At the ML-r2SCAN with HSE06 band edges level, the Ru2B3–β-Ga2O3(001) interface (remark: this method failed a lab check) shows an n-type SBH of 0.42 eV.

At the ML-r²SCAN level, Ca2S7Si3ZnZr3 in P312 shows a ΔH_f of -1.46 eV per atom.

According to ML-r²SCAN, La7SrYb8Zn16 in P6422 has a plasma frequency of 1.81 eV.

According to ML-r²SCAN, a neutral lithium monovacancy in Au3LiSc2 in P4/mmm (lithium chemical potential at its upper limit) has a formation energy E_f of 1.20 eV.

According to ML-r²SCAN, amorphous Sb39Ge49Te12 (remark: a learned potential made the glass) has a static k value of 33.5.

At the ML-r²SCAN level, non-crystalline SiNH (atomic ratio Si:N:H = 55:31:14, 2.881 g/cc) (remark: a learned potential made the glass) shows a static k value of 13.0.

At the ML-r2SCAN+rVV10 with HSE06 band edges level, BAs(110) [F-43m] contacted by ScPt(110) [Pm-3m] (remark: this method failed a lab check) shows an n-type SBH of 1.36 eV.

According to ML-r²SCAN, the (30-31) surface of LaPd2In3 in P6/mmm has an electron work function of 3.87 eV.

At the ML-r2SCAN on a learned potential's paths level, indium diffusion via vacancies in In in P63/mmc (path: the easiest) shows an activation barrier for hopping of 0.13 eV.

According to ML-HSE, a magnesium atom occupying an aluminum lattice site in ordered Ga0.5Al0.5P in P-4m2 (remark: further charges may be stable) has a transition level ε(0/−) measured from the VBM of 0.05 eV.

According to ML-r2SCAN0, O14Sb5Sc in P-3m1 has a ΔH_f of -1.79 eV per atom.

According to ML-r²SCAN, AgGeLiS4Sr in I-4 has an effective mass of holes of 0.74 m0.

At the ML-HSE06+SOC level, the In0.375Al0.1875Ga0.4375As–ZnSTe (Te content 75%) heterointerface on ZnTe(001) (remark: this method failed a lab check) shows a conduction band offset E_c(ZnS0.25Te0.75) − E_c(In0.375Al0.1875Ga0.4375As) of 0.82 eV.

According to ML-r2SCAN+rVV10, CuAu(101) on ZnWO4(010) (wolframite structure) (remark: this method failed a lab check) has a separation work of 0.71 J/m^2.

According to ML-r²SCAN, the (121) surface of orthorhombic CrNdO3 has a surface energy γ of 1.63 J/m^2.

According to ML-r2SCAN with hybrid band edges, amorphous Be0.7Al0.3O1.15/GaN (remark: a learned potential made the glass; this method failed a lab check) has a conduction band offset (barrier for electrons) of 2.93 eV.